Approximate values: calculated results with some random noise added.

Evaluating the conduction-band offset (Si<sub>0.5</sub>Ge<sub>0.5</sub> minus Si) for the interface of Si0.5Ge0.5 on Si(110) (remark: the alloy is an ordered stand-in) with approximate hybrid DFT (HSE06) gives about 0.06 eV.
We report the approximate r2SCAN+rVV10 with HSE06 band edges conduction-band offset (GaP minus SrTiO<sub>3</sub>) for a film of GaP(110) (F-43m) on SrTiO<sub>3</sub>(110) (Pm-3m) as 1.70 eV.
In the approximate HSE06+SOC description of AlP/AlAs0.5625P0.4375 on AlP(001), the valence-band offset (AlP minus AlAs<sub>0.5625</sub>P<sub>0.4375</sub>) is -0.41 eV.
Density functional theory with approximate r2SCAN+rVV10 with HSE06 band edges puts the valence-band offset (BiOBr minus MgPSe<sub>3</sub>) for MgPSe3 on BiOBr (remark: this method failed a lab check: barrier for holes) at -1.78 eV.
